ML estimates for known or invented materials (not calculations).

With ML-DFT-HSE06, we obtain for the (21-30) surface of SrRuO3 [P63mc] (from the bulk band edges) an ionization energy of 5.1 eV.

With ML-DFT-HSE06, we obtain for tetragonal ordered Mg₀.₈Zn₀.₂O [I4/m] an estimated electronic band gap of 5.3 eV.